Surrogate-model predictions

When interstitial Pt atoms carrying total charge 0 in YOF (rhombohedral) is calculated with ML-r2SCAN, the long-range migration barrier is 1.41 eV.